Calculated results with some random noise added

Crystal; Space group; Case; Method; Remark; Result
AlN; -; magnesium–scandium defect pair (Mg_Al–Sc_Al); approximate HSE06 hybrid DFT; -; pair binding energy (energy released on pairing) for Mg_Al⁻ + Sc_Al⁰ → (Mg_Al–Sc_Al)⁻ -0.17 eV
GaAs; -; magnesium–oxygen defect pair (Mg_Ga–O_As); approximate HSE06 hybrid DFT; -; pair binding energy (energy released on pairing) for Mg_Ga⁻ + O_As⁰ → (Mg_Ga–O_As)⁻ 1.43 eV
baddeleyite-type HfO2; -; fluorine–strontium defect pair (F_O–Sr_Hf); approximate HSE06 hybrid DFT; "the host may rearrange around F_O–Sr_Hf(+1); the host may rearrange around Sr_Hf(0)"; pair binding energy (energy released on pairing) for F_O⁺ + Sr_Hf⁰ → (F_O–Sr_Hf)⁺ 1.07 eV
α-Al2O3; R-3c; carbon–hydrogen defect pair (C_O–H_i); approximate HSE06 hybrid DFT; "C_O–H_i(+7) may not be converged; C_O(+6) may not be converged"; pair binding energy (energy released on pairing) for C_O⁶⁺ + H_i⁺ → (C_O–H_i)⁷⁺ -2.41 eV
wurtzite BeO; -; diffusion of interstitial nickel, doubly positive, unpaired electrons: 2; approximate r2SCAN meta-GGA; -; migration energy barrier E_m parallel to the (0 0 1) plane 1.56 eV
beta-Ga2O3; C2/m; Be on Ga's site next to Ca on Ga's site; approximate HSE06 hybrid DFT; the host may rearrange around Be_Ga–Ca_Ga(+1); pair binding energy (energy released on pairing) for Be_Ga⁺ + Ca_Ga⁰ → (Be_Ga–Ca_Ga)⁺ 1.06 eV
diamond-cubic C; -; V_C-mediated S_C diffusion, net charge 0; approximate HSE06 hybrid DFT; The program warned of excitonic_instability at the lowest form or on the highest hop, so an electronic state may not be the lowest; migration barrier for 3D percolation 7.96 eV
cubic Y2O3; Ia-3; N on O's site next to a vacancy of O; approximate HSE06 hybrid DFT; -; pair binding energy (energy released on pairing) for Fermi energy at the conduction band edge -0.06 eV
GaSb; -; silicon–tellurium defect pair (Si_Sb–Te_Sb); approximate HSE06 hybrid DFT; -; pair binding energy (energy released on pairing) for Si_Sb⁻ + Te_Sb⁺ → (Si_Sb–Te_Sb)⁰ 0.39 eV
baddeleyite (ZrO2); -; carbon–titanium defect pair (C_O–Ti_Zr); approximate HSE06 hybrid DFT; some electrons of C_O–Ti_Zr(-3) may be the host's own; pair binding energy (energy released on pairing) for C_O²⁻ + Ti_Zr⁻ → (C_O–Ti_Zr)³⁻ -0.84 eV
BN; P63/mmc; Al migration by the interstitial mechanism, hexagonal, charge +3; approximate r2SCAN meta-GGA; -; migration energy barrier E_m parallel to the (0 0 1) plane 0.89 eV
4H-SiC; P63mc; fluorine–titanium defect pair (F_C–Ti_Si); approximate HSE06 hybrid DFT; -; pair binding energy (energy released on pairing) for F_C⁰ + Ti_Si⁻ → (F_C–Ti_Si)⁻ 1.81 eV
Si; -; platinum–tellurium defect pair (Pt_Si–Te_Si); approximate HSE06 hybrid DFT; -; pair binding energy (energy released on pairing) for Pt_Si⁻ + Te_Si⁺ → (Pt_Si–Te_Si)⁰ 1.43 eV
CaF2; Fm-3m; fluorine self-interstitial; approximate HSE06 hybrid DFT; the host may rearrange around F_i(+1); donor level (+/0) above E_v 1.17 eV
hexagonal La2O3; -; nitrogen–silicon defect pair (N_O–Si_La); approximate HSE06 hybrid DFT; -; pair binding energy (energy released on pairing) for Fermi energy at mid-gap 0.91 eV
alpha-quartz GeO2; P3121; nitrogen–yttrium defect pair (N_O–Y_Ge); approximate HSE06 hybrid DFT; N_O–Y_Ge can rearrange into a lower defect; acceptor ionization energy (0/−) 3.35 eV
GaN; -; oxygen–tin defect pair (O_N–Sn_Ga); approximate HSE06 hybrid DFT; -; transition level (2+/0) above E_v 2.18 eV